# ML estimates for real and hypothetical materials (not first-principles results)

HgZr3O4F6 (Fm-3m), at 300 kelvin by ML-r²SCAN -> isotope-pure lattice thermal conductivity (LTC) 3 W/m-K
face-centered cubic metallic silver, dilute Rh impurity by ML-r²SCAN -> solution enthalpy referenced to the pure solute element 0.8 eV
Ho3Al4Mg4 (I-43m) by ML-revTPSS (remark: 4f levels left out) -> predicted band gap Eg 0.0 eV
Ni3VTe2Bi2 (Cmm2) by ML-HSE06 -> predicted band gap Eg 0.0 eV